Calculated results with some random noise added

crystal; symmetry; system; functional; remark; result
monoclinic ZrO2; P21/c; Nb on Zr's site next to interstitial O; approximate DFT-HSE06; -; binding energy (positive if they attract) (Nb_Zr(+1) + O_i(+1) → Nb_Zr–O_i(+2)) -0.3 eV
GaN; -; complex of a Li interstitial and Ga-site Sc; approximate DFT-HSE06; -; binding energy (positive if they attract) (Fermi level at the valence band's top) 0.42 eV
monoclinic HfO2; P21/c; Si on Hf's site next to interstitial H; approximate DFT-HSE06; -; binding energy (positive if they attract) (Si_Hf(0) + H_i(+1) → Si_Hf–H_i(+1)) 0.35 eV
alpha-Al2O3; R-3c; complex of O-site N and Al-site C; approximate DFT-HSE06; "C_Al–N_O(-6) can rearrange into a lower defect; C_Al–N_O(-6) has rearranged away from the named sites; some electrons of C_Al–N_O(-6) may be the host's own; C_Al–N_O(-6) may not be converged; the host may rearrange around C_Al–N_O(-6); the host may rearrange around C_Al(-3)"; binding energy (positive if they attract) (C_Al(-3) + N_O(-1) + 2 e⁻ → C_Al–N_O(-6)) -0.22 eV
4H-SiC; P63mc; complex of a N interstitial and a C-on-Si antisite; approximate DFT-HSE06; "C_Si–N_i(+1) can rearrange into a lower defect; the host may rearrange around C_Si–N_i(+1); C_Si–N_i can rearrange into a lower defect; N_i can rearrange into a lower defect"; binding energy (positive if they attract) (C_Si(0) + N_i(+1) → C_Si–N_i(+1)) 2.35 eV
β-Ga2O3; C2/m; Zn on Ga's site next to interstitial Li; approximate DFT-HSE06; -; binding energy (positive if they attract) (between neutral defects) 4.01 eV